amorphous W38Sn35In27 oxide
functional: ML-r2SCAN+rVV10
remark: a learned potential made the glass
formation energy: -1.98 eV/atom

YbNi2P2 [I4/mmm], (111) surface
functional: ML-RPBE
adsorption energy of H by RPBE: 0.04 eV

a-Al2O3–crystalline Hf3VC4 interface
functional: ML-r²SCAN
remark: a learned potential made the glass
unrelaxed work of separation: 1.43 J/m²

Cs2F5ORbV [I4mm]
functional: ML-r2SCAN+U
hole mass: 36 m_e

P63/mmc Ti2AlN(0001) on P-4m2 AlGaAs2(100) [zincblende (110)]
functional: ML-r2SCAN+rVV10 with HSE06 band edges
remark: this method failed a lab check
electron barrier: 0.58 eV

Sc5Si2Te3 [C2/m], (10-3) surface
functional: ML-r²SCAN
surface energy: 0.61 J/m2

Ge3Ni5Zn [P63/mcm]
functional: ML-r²SCAN
remark: without LO-TO splitting
highest zone-center phonon frequency: 299 cm-1

Mg2O5W [Pnma]
functional: ML-r2SCANh
remark: without LO-TO splitting
highest zone-center phonon frequency: 952 cm-1

β-AlxIn1−xGaO3 (x = 0.75)/β-(AlxGa1−x)2O3 (x = 0.25) heterostructure, strained to β-Al1.25In0.25Ga0.5O3 (001)
functional: an ML model of a dielectric-dependent hybrid + SOC
remark: this method failed a lab check
electron barrier from the first layer into the second: -0.02 eV

FeO11P3Si [R-3c], at a temperature of 300 K
functional: ML-r2SCAN+U
isotopically pure lattice thermal conductivity: 3.8 W/(m K)

Ba3O9Te2 [P63/mmc], O-site Nb
functional: ML-HSE06
remark: further charges may be stable
transition level above valence band (0/-1): 3.41 eV

Ga2Ge3O14Sr3Ti [P321]
functional: ML-G0W0 with spin-orbit coupling
predicted band gap: 5.89 eV

Y5Ge4Te [Pmmn]
functional: ML-HSE06
predicted band gap: 0.00 eV

a-Al2O3–W3Ti interface
functional: ML-r²SCAN
remark: a learned potential made the glass; this method failed a lab check
effective work function: 3.87 eV

AsBa3Bi8Pd2Rh6 [P-4m2]
functional: ML-r2SCAN+rVV10
plasma frequency: 3.48 eV

SrGa2Sb2 [P2/m]
functional: ML-r²SCAN
electronic permittivity by r2SCAN: 14.7

AsSe6Ta3 [P21/m], (012)-oriented surface
functional: ML-r2SCAN+rVV10
work function: 5.08 eV

As4Ba3Li4 [Immm]
functional: ML-r2SCAN, quasi-harmonic to first order
mean linear thermal expansion at 300 K by r2SCAN: 20.0 10⁻⁶/K

Ir [Fm-3m], isolated Si solute atom
functional: ML-r²SCAN
heat of solution from its element: -0.43 eV

Y2Hf6GaPd [P-6m2]
functional: ML-r²SCAN
formation energy: -0.22 eV/atom

HfN2Sr [R-3m], (0001)-oriented surface, from the bulk band edges
functional: ML-r²SCAN
ionization energy: 1.73 eV

MgPd3 [P63/mmc]
functional: ML-r²SCAN
shear modulus: 36.5 GPa

a-Se-As-Te-Ge (25 at.% As, 25 at.% Te and 21 at.% Ge, balance Se)
functional: ML-r2SCAN+rVV10
remark: a learned potential made the glass
density: 4.81 g/cm³

O7Ta2W [P1]
functional: ML-r2SCAN+U
mean linear thermal expansion at 300 K: 2.9 ppm/K

Ca15PoS14 [P63/mmc]
functional: ML-r²SCAN
mean lattice thermal conductivity with one isotope of each element at 300 K by the Boltzmann equation in r2SCAN: 4.5 W/(m K)

a-La-Ta-O (cation ratio La:Ta = 82:18)
functional: ML-r2SCAN+rVV10
remark: a learned potential made the glass
density: 6.68 g/cm³

HfI18Re3Tc2 [Fmmm]
functional: ML-r2SCAN+rVV10
mean electron effective mass: 4.8 m_e

a-C-Al-H (34 at.% Al and 26 at.% H, balance C, 2.085 g/cm3)
functional: ML-r2SCAN+rVV10
remark: a learned potential made the glass
Young's modulus: 147 GPa

Au (001)–delafossite-type PdCoO2 (01−12) interface
functional: ML-r2SCAN+rVV10
remark: this method failed a lab check
work of separation: 1.55 J/m²

PrZn [R-3m], neutral missing Pr atom, μ_Pr at the Pr-rich limit
functional: ML-r²SCAN
formation energy: 2.05 eV

CuGa2VN4 [Pmn21], (120) surface
functional: ML-r²SCAN
ionization energy: 4.95 eV

a-As-Te-Sn (27 at.% Te and 20 at.% Sn, balance As)
functional: ML-r2SCAN+rVV10
remark: a learned potential made the glass
density: 5.57 g/cm³